These calculated values have been blurred a little, so none is exact

Formula  Space group  System  Theory  Remark  Result
rutile SnO2  P42/mnm  1NN complex of the In_Sn substitutional defect with Nb substituting for Sn  approximate HSE06  -  complex binding energy, In_Sn(-1) + Nb_Sn(+1) → In_Sn–Nb_Sn(0) 0.87 eV
monoclinic HfO2  -  Sc on Hf's site next to W on Hf's site  approximate HSE06  -  complex binding energy for total charge -1 0.36 eV
Hf0.5Zr0.5O2 in hafnia's polar orthorhombic form, with Hf and Zr in alternate (001) planes  -  nearest-neighbor pair of an extra, interstitial H atom and a Ta atom occupying a Hf site  approximate HSE06  some electrons of Ta_Hf–H_i(-6) may be the host's own; Ta_Hf–H_i(-6) may not be converged; the host may rearrange around Ta_Hf–H_i(-6); Ta_Hf(-5) may not be converged  binding energy associated with Ta_Hf(-5) + H_i(-1) → Ta_Hf–H_i(-6) 0.1 eV
silicon  -  first-neighbour pair formed by substitutional Au on the Si site and a vacancy left by a missing Si atom  approximate HSE06  -  binding energy (positive if they attract) (Fermi level at the valence band's top) 2.6 eV